Machine-learning estimates, not calculations

{"compound": "Fm-3m Ag(110) on F-43m ScPtSb(110)", "method": "estimated r²SCAN+rVV10", "remark": "this method failed a lab check: work of separation", "work of separation [J/m²]": 1.78}
{"compound": "P6/mmm YCo5(0001)/Fm-3m Rh(111) stack", "method": "estimated r²SCAN+rVV10", "work of separation [J/m²]": 4.42}
{"compound": "P-3m1 Ta2C(0001)/Pm-3m FeNi3(111) stack", "method": "estimated r²SCAN+rVV10", "work of separation [J/m²]": 5.18}
{"compound": "P-43m Cu3TaS4(100)/P-3m1 Pr2O2S(01-11) stack", "method": "estimated r²SCAN+rVV10", "work of separation [J/m²]": 0.88}